Within ML-r²SCAN, ordered Hf0.5Zr0.5W2 (space group No. 216) is found to have an ε_2^inter(1.5 eV) of 32.2.
GaMoGe (space group No. 62) was studied in ML-r²SCAN, where its ε_2^inter(1.5 eV) equals 14.8.
Within ML-r²SCAN, Sn2RhIrAs2O2 (space group No. 115) is found to have an ε_2^inter(1.5 eV) of 8.3.
Zr6Ta2Ag2N3 (space group No. 123) was studied in ML-r²SCAN, where its ε_2^inter(1.5 eV) equals 26.8.
LaYIn3 (space group No. 63) was studied in ML-r²SCAN, where its ε_2^inter(1.5 eV) equals 21.4.
Mn4OV (space group No. 109) was studied in ML-r²SCAN, where its ε_2^inter(1.5 eV) equals 18.8.
Within ML-r²SCAN+rVV10, Ca6YS5 (space group No. 12) is found to have an ε_2^inter(1.5 eV) of 2.42.
Mn3Au4 (space group No. 139) was studied in ML-r²SCAN, where its ε_2^inter(1.5 eV) equals 20.3.
Within ML-r²SCAN, Cu5GeSb (space group No. 123) is found to have an ε_2^inter(1.5 eV) of 7.6.
Within ML-r²SCAN, Ti12Al3Cr5B14 (space group No. 156) is found to have an ε_2^inter(1.5 eV) of 25.8.
Within ML-r²SCAN, ZrPdRu3RhAu (space group P4/mmm) is found to have an ε_2^inter(1.5 eV) of 45.9.
Within ML-r²SCAN, Nb6WRh (space group No. 139) is found to have an ε_2^inter(1.5 eV) of 42.2.
Within ML-r²SCAN, Ba3Al (space group No. 194) is found to have an ε_2^inter(1.5 eV) of 18.3.
Sr2Ni3ZnGa4 (space group No. 115) was studied in ML-r²SCAN, where its ε_2^inter(1.5 eV) equals 18.4.
Ba2MgNbAl4 (space group No. 38) was studied in ML-r²SCAN, where its ε_2^inter(1.5 eV) equals 19.8.
Within ML-r²SCAN+rVV10, AgTe2Ni (space group No. 107) is found to have an ε_2^inter(1.5 eV) of 17.9.